Output of a DFT surrogate for materials that may not exist:

ML-r2SCAN+rVV10 run on amorphous Cu71Sc29 oxide (remark: a learned potential made the glass) finished: density = 5.05 g/cm3
ML-r2SCAN+rVV10 run on amorphous Si85Ca15 oxynitride with 16% N (remark: a learned potential made the glass) finished: density = 2.53 g/cm3
ML-r2SCAN+rVV10 run on amorphous Ge45As28Se21S6 (at.%) (remark: a learned potential made the glass) finished: density = 4.77 g/cm3
ML-r2SCAN run on amorphous Ni49Si25B26 (at.%) (remark: a learned potential made the glass) finished: density = 6.40 g/cm3